Ba4Nb2SO12 (R3m), 300 K
functional: ML-r2SCAN
median lifetime (heat carriers): 6.2 ps

Pb2CrTaO6 (Fm-3m), 300 K
functional: ML-r²SCAN+U
median lifetime (heat carriers): 3.62 ps

Ca5Si2P6 (Pbam), 300 K
functional: ML-r2SCAN
median lifetime (heat carriers): 6.3 ps

Pr2ZrO5 (Pnma), at 300 K
functional: ML-r2SCAN
median lifetime (heat carriers): 13.8 ps

MnSrGeO4 (P21/m), at 300 K
functional: ML-r²SCAN+rVV10
median lifetime (heat carriers): 5.2 ps

AlNbO3 (P-62m), 300 K
functional: ML-r2SCAN
median lifetime (heat carriers): 15.5 ps

Zn2B2O5 (P212121), 300 K
functional: ML-r2SCAN
median lifetime (heat carriers): 16.7 ps

AgZn2GaSe2S2 (Cm), at 300 K
functional: ML-r²SCAN+rVV10
median lifetime (heat carriers): 10.3 ps

Ba2SrCuCr2F14 (C2/c), 300 K
functional: ML-r²SCAN+U
median lifetime (heat carriers): 5.1 ps

potassium tetraoxotechnetate(VII) (KTcO4) (P21/c), 300 K
functional: ML-r2SCAN
median lifetime (heat carriers): 2.61 ps

AlZn3GaS3O3 (R3), at 300 K
functional: ML-r2SCAN
median lifetime (heat carriers): 49 ps

BiIn2AlS6 (C2/c), 300 K
functional: ML-r2SCAN
median lifetime (heat carriers): 12.4 ps

Sr5FeAuO8 (R3), at 300 K
functional: ML-r2SCAN
median lifetime (heat carriers): 8.3 ps

Sr2MnO3 (Immm), 300 K
functional: ML-r2SCAN
median lifetime (heat carriers): 6.1 ps

MgBeGe2P4 (I-4), 300 K
functional: ML-r2SCAN
median lifetime (heat carriers): 66 ps

Al2EuVBr6 (R3), 300 K
functional: ML-r²SCAN+U
median lifetime (heat carriers): 9.1 ps

MnIn(PO4)2 (C2/m), 300 K
functional: ML-r²SCAN+U
median lifetime (heat carriers): 8.3 ps

LiPaO3 (R3c), 300 K
functional: ML-r2SCAN
median lifetime (heat carriers): 9.0 ps

Na9La2Pu3Sc4Se18 (P-3), 300 K
functional: ML-r²SCAN+rVV10
median lifetime (heat carriers): 9.9 ps

Sn4Se3S (P63mc), 300 K
functional: ML-r²SCAN+rVV10
median lifetime (heat carriers): 8.0 ps

Mn3Ho2Te6 (R3), at 300 K
functional: ML-r²SCAN+rVV10
median lifetime (heat carriers): 14.0 ps

Fr6NdTlW2O11 (Cm), 300 K
functional: ML-r2SCAN
median lifetime (heat carriers): 6.5 ps

DySiSe3 (R-3), 300 K
functional: ML-r²SCAN+rVV10
median lifetime (heat carriers): 24.4 ps

C12H16N2O5 (P-1), 300 K
functional: ML-r2SCAN
median lifetime (heat carriers): 3.80 ps